Surrogate-model predictions

At the ML-estimated HSE06 level, a defect pair of tantalum incorporated on the indium sublattice and a gallium vacancy in CuAu-I ordered In₀.₅Ga₀.₅As (an ordered alloy) shows a binding energy (positive if they attract) (between neutral defects) of 1.89 eV.
According to ML-estimated HSE06, a defect pair of yttrium incorporated on the zinc sublattice and fluorine in an interstitial position in InGaZnO₄ (IGZO) (P2/m, #10) (an ordered alloy) has a binding energy (positive if they attract) (Y_Zn(+1) + F_i(-1) → Y_Zn–F_i(0)) of 0.93 eV.
According to ML-estimated HSE06, a defect pair of germanium incorporated on the aluminum sublattice and manganese in an interstitial position in 2H-aluminum nitride has a binding energy (positive if they attract) (Ge_Al(-1) + Mn_i(0) → Ge_Al–Mn_i(-1)) of 0.99 eV.
According to ML-estimated HSE06, a defect pair of beryllium incorporated on the titanium sublattice and titanium on the strontium site in tetragonal strontium titanate (I4/mcm, #140) has a binding energy (positive if they attract) (Be_Ti(-2) + Ti_Sr(0) → Be_Ti–Ti_Sr(-2)) of 0.07 eV.
At the ML-estimated HSE06 level, a defect pair of beryllium incorporated on the hafnium sublattice and nitrogen in an interstitial position in monoclinic hafnium oxide shows a binding energy (positive if they attract) (Be_Hf(-2) + N_i(-1) → Be_Hf–N_i(-3)) of 0.3 eV.
According to estimated HSE06, a defect pair of iodine incorporated on the oxygen sublattice and hydrogen in an interstitial position in cubic scandium oxide (Ia-3, #206) has a binding energy (positive if they attract) (I_O(+1) + H_i(+1) → I_O–H_i(+2)) of 0.09 eV.
At the surrogate HSE06 level, a defect pair of molybdenum incorporated on the lanthanum sublattice and hydrogen in an interstitial position in hexagonal lanthanum oxide (P-3m1, #164) shows a binding energy (positive if they attract) (Fermi level at the conduction band's bottom) of 0.05 eV.
At the estimated HSE06 level, a defect pair of carbon incorporated on the arsenic sublattice and cadmium incorporated on the gallium sublattice in zinc-blende gallium arsenide (F-43m, #216) shows a binding energy (positive if they attract) (between neutral defects) of -0.25 eV.
At the ML-estimated HSE06 level, a defect pair of silicon incorporated on the nitrogen sublattice and potassium in an interstitial position in wurtzite gallium nitride (P6₃mc, #186) shows a binding energy (positive if they attract) (Si_N(-1) + K_i(+1) → Si_N–K_i(0)) of 0.72 eV.
According to surrogate HSE06, a defect pair of phosphorus incorporated on the oxygen sublattice and sulfur incorporated on the nitrogen sublattice in Si₂N₂O (disilicon dinitride oxide) (Cmc2₁, #36) has a binding energy (positive if they attract) (P_O(-1) + S_N(-1) → P_O–S_N(-2)) of -0.1 eV.
At the ML-estimated HSE06 level, W on Be's site next to interstitial Fe in wurtzite BeO (P63mc) shows a binding energy (positive if they attract) (W_Be(-1) + Fe_i(0) → W_Be–Fe_i(-1)) of 1.94 eV.
At the estimated HSE06 level, a defect pair of indium incorporated on the gallium sublattice and tin incorporated on the gallium sublattice in zinc-blende gallium phosphide shows a binding energy (positive if they attract) (Fermi level at the valence band's top) of 0 eV.
According to ML-HSE06, a defect pair of nitrogen incorporated on the oxygen sublattice and nickel in an interstitial position in sapphire (alumina) has a binding energy (positive if they attract) (Fermi level at the valence band's top) of -2.62 eV.
According to estimated HSE06, a defect pair of sodium incorporated on the zirconium sublattice and tungsten incorporated on the zirconium sublattice in baddeleyite (zirconia) has a binding energy (positive if they attract) (Na_Zr(-1) + W_Zr(+2) → Na_Zr–W_Zr(+1)) of 0.7 eV.
At the ML-predicted HSE06 level, a defect pair of cadmium incorporated on the aluminum sublattice and gallium incorporated on the aluminum sublattice in rhombohedral lanthanum aluminate (R-3c, #167) shows a binding energy (positive if they attract) (Cd_Al(+1) + Ga_Al(+1) → Cd_Al–Ga_Al(+2)) of 0.15 eV.
At the surrogate HSE06 level, a defect pair of zinc incorporated on the copper sublattice and nickel in an interstitial position in cuprite (cuprous oxide) shows a binding energy (positive if they attract) (Zn_Cu(0) + Ni_i(0) → Zn_Cu–Ni_i(0)) of 0.35 eV.
According to surrogate HSE06, a defect pair of lanthanum incorporated on the molybdenum sublattice and phosphorus incorporated on the sulfur sublattice in molybdenite (molybdenum disulfide) (P6₃/mmc, #194) has a binding energy (positive if they attract) (La_Mo(0) + P_S(-1) → La_Mo–P_S(-1)) of 0.35 eV.
According to ML-estimated HSE06, a defect pair of molybdenum incorporated on the indium sublattice and molybdenum incorporated on the indium sublattice in bixbyite indium oxide has a binding energy (positive if they attract) (Fermi level at the host's own trapped hole's level) of -3.39 eV.
According to ML-HSE06, a defect pair of strontium incorporated on the calcium sublattice and chlorine in an interstitial position in α-calcium fluoride has a binding energy (positive if they attract) (Sr_Ca(0) + Cl_i(-1) → Sr_Ca–Cl_i(-1)) of 0.41 eV.
At the surrogate HSE06 level, a defect pair of tin incorporated on the zinc sublattice and the zinc self-interstitial in wurtzite zinc oxide shows a binding energy (positive if they attract) (Sn_Zn(+2) + Zn_i(+2) → Sn_Zn–Zn_i(+4)) of -1.9 eV.
According to ML-HSE06, a defect pair of iron incorporated on the boron sublattice and silicon incorporated on the arsenic sublattice in c-boron arsenide has a binding energy (positive if they attract) (Fe_B(-1) + Si_As(-1) → Fe_B–Si_As(-2)) of -0.63 eV.
According to ML-estimated HSE06, W on B's site next to Zn on B's site in BN (F-43m) has a binding energy (positive if they attract) (W_B(-1) + Zn_B(-1) → W_B–Zn_B(-2)) of -0.12 eV.
According to ML-estimated HSE06, a defect pair of beryllium incorporated on the silicon sublattice and the oxygen self-interstitial in alpha-quartz silica (P3₂21, #154) has a binding energy (positive if they attract) (Be_Si(-2) + O_i(-2) → Be_Si–O_i(-4)) of -2.61 eV.
According to ML-HSE06, a defect pair of boron incorporated on the silicon sublattice and zirconium incorporated on the silicon sublattice in beta-silicon nitride (P6₃/m, #176) has a binding energy (positive if they attract) (Fermi level at the valence band's top) of 0.45 eV.